Estimated by a model fitted to DFT

{"formula": "β-silicon carbide", "case": "Ga-Pd pair (Ga_C–Pd_C)", "xc": "ML-estimated HSE", "pairing energy for Ga_C′ + Pd_C′ → (Ga_C–Pd_C)′′ (positive = bound) [eV]": -0.04}
{"formula": "alpha-alumina", "sg": "R-3c, rhombohedral", "case": "Te-Zn pair (Te_O–Zn_Al)", "xc": "ML-HSE", "pairing energy for Fermi energy at the valence band edge (positive = bound) [eV]": 2.07}
{"formula": "hafnium oxide", "sg": "Pca21, orthorhombic", "case": "Lu-Si pair (Lu_Hf–Si_Hf)", "xc": "ML-HSE", "pairing energy for Fermi energy at the conduction band edge (positive = bound) [eV]": -0.1}
{"formula": "aluminum nitride", "case": "In-vacancy pair (In_Al–V_N)", "xc": "ML-predicted HSE", "pairing energy for In_Al× + V_N• → (In_Al–V_N)• (positive = bound) [eV]": 0.83}
{"formula": "silicon", "case": "Co-Cr pair (Co_i–Cr_i)", "xc": "estimated HSE", "pairing energy for Co_i× + Cr_i• → (Co_i–Cr_i)• (positive = bound) [eV]": 0.58}
{"formula": "monoclinic ZrO2", "sg": "P21/c", "case": "Be on Zr's site next to Nb on Zr's site", "xc": "estimated HSE", "pairing energy for Fermi level at the host's own trapped hole's level (positive = bound) [eV]": -0.01}
{"formula": "rutile germanium dioxide", "sg": "P42/mnm, tetragonal", "case": "N-Nb pair (N_O–Nb_Ge)", "xc": "ML-estimated HSE", "pairing energy for N_O′ + Nb_Ge• → (N_O–Nb_Ge)× (positive = bound) [eV]": 0.71}
{"formula": "Ge", "sg": "Fd-3m", "case": "Ba migration by the vacancy mechanism, diamond-cubic, on Ge's site, paired with a vacancy of Ge, charge -4", "xc": "ML-estimated HSE", "migration barrier [eV]": 2.33}
{"formula": "indium phosphide", "case": "Be-Ca pair (Be_In–Ca_In)", "xc": "estimated HSE", "remark": "shallow levels aren't counted", "transition level (0/2-) above Ev [eV]": 0.24}
{"formula": "cubic diamond (carbon)", "case": "Si-Cu pair (Si_C–Cu_i)", "xc": "surrogate HSE", "pairing energy for Si_C× + Cu_i• → (Si_C–Cu_i)• (positive = bound) [eV]": 0.09}